ML-HSE06 with spin–orbit coupling predicts that In$_{0.1875}$Al$_{0.5}$Ga$_{0.3125}$P/AlAs$_{0.25}$P$_{0.75}$, pseudomorphic on GaAs(001) (remark: this method failed a lab check) has a hole barrier from the first layer into the second of 0.13 eV.

ML-HSE06 with spin–orbit coupling predicts that In$_{0.875}$Al$_{0.125}$As$_{0.3125}$P$_{0.6875}$/In$_{0.625}$Ga$_{0.375}$As, pseudomorphic on ZnS$_{0.4375}$Te$_{0.5625}$(001) (remark: this method failed a lab check) has a hole barrier from the first layer into the second of -0.39 eV.

ML-HSE06 with spin–orbit coupling predicts that Zn0.75Cd0.25Se0.625Te0.375/Hg0.375Zn0.625Se0.4375Te0.5625 on CdS0.5625Te0.4375(001) (remark: this method failed a lab check) has a hole barrier from the first layer into the second of -0.19 eV.

ML-HSE06 with spin–orbit coupling predicts that In$_{0.5}$Ga$_{0.5}$As/InAs$_{0.25}$P$_{0.625}$Sb$_{0.125}$, pseudomorphic on In$_{0.375}$Al$_{0.625}$As(001) (remark: this method failed a lab check) has a hole barrier from the first layer into the second of -0.07 eV.

ML-HSE06 with spin–orbit coupling gives In$_{0.875}$Ga$_{0.125}$As/In$_{0.1875}$Al$_{0.3125}$Ga$_{0.5}$As$_{0.8125}$P$_{0.1875}$, pseudomorphic on In$_{0.625}$Al$_{0.375}$As(001) (remark: this method failed a lab check) a hole barrier from the first layer into the second of 0.12 eV.

ML-HSE06 with spin–orbit coupling gives In0.1875Ga0.8125Sb/In0.4375Ga0.5625As0.75Sb0.25 on GaAs(110) (remark: this method failed a lab check) a hole barrier from the first layer into the second of 0.66 eV.

ML-HSE06 with spin–orbit coupling predicts that In$_{0.25}$Ga$_{0.75}$As$_{0.125}$Sb$_{0.875}$/Si, pseudomorphic on GaSb(001) (remark: this method failed a lab check) has a hole barrier from the first layer into the second of 0.28 eV.

ML-HSE06 with spin–orbit coupling predicts that Al$_{0.0625}$Ga$_{0.9375}$As/In$_{0.125}$Al$_{0.875}$P, pseudomorphic on Al$_{0.375}$Ga$_{0.625}$P(001) (remark: this method failed a lab check) has a hole barrier from the first layer into the second of 1.12 eV.

ML-HSE06 with spin–orbit coupling predicts that Al$_{0.3125}$Ga$_{0.6875}$Sb/AlSb, pseudomorphic on InP(001) (remark: this method failed a lab check) has a hole barrier from the first layer into the second of 0.33 eV.

ML-HSE06 with spin–orbit coupling gives Al$_{0.875}$Ga$_{0.125}$As$_{0.75}$Sb$_{0.25}$/MgSe$_{0.9375}$Te$_{0.0625}$, pseudomorphic on InP(001) (remark: this method failed a lab check) a hole barrier from the first layer into the second of 1.60 eV.

ML-HSE06 with spin–orbit coupling predicts that CdS$_{0.0625}$Se$_{0.9375}$/In$_{0.25}$Al$_{0.6875}$Ga$_{0.0625}$As, pseudomorphic on GaAs(001) (remark: this method failed a lab check) has a hole barrier from the first layer into the second of -0.43 eV.

ML-HSE06 with spin–orbit coupling gives GaAs$_{0.875}$Sb$_{0.125}$/In$_{0.9375}$Ga$_{0.0625}$As, pseudomorphic on GaSb(001) (remark: this method failed a lab check) a hole barrier from the first layer into the second of 0.37 eV.

ML-HSE06 with spin–orbit coupling gives Zn$_{0.9375}$Cd$_{0.0625}$S$_{0.625}$Te$_{0.375}$/Hg$_{0.5}$Cd$_{0.5}$S, pseudomorphic on AlAs(001) (remark: this method failed a lab check) a hole barrier from the first layer into the second of 0.57 eV.

ML-HSE06 with spin–orbit coupling predicts that Hg0.125Zn0.875S0.1875Se0.8125/Al0.5Ga0.5As0.9375P0.0625 on In0.375Ga0.625As(001) (remark: this method failed a lab check) has a hole barrier from the first layer into the second of -0.59 eV.

ML-HSE06 with spin–orbit coupling gives GaAs$_{0.6875}$Sb$_{0.3125}$/In$_{0.5}$Ga$_{0.5}$P, pseudomorphic on GaAs(110) (remark: this method failed a lab check) a hole barrier from the first layer into the second of 0.94 eV.

ML-HSE06 with spin–orbit coupling predicts that AlAs$_{0.9375}$P$_{0.0625}$/GaAs, pseudomorphic on ZnSe(001) (remark: this method failed a lab check) has a hole barrier from the first layer into the second of -0.63 eV.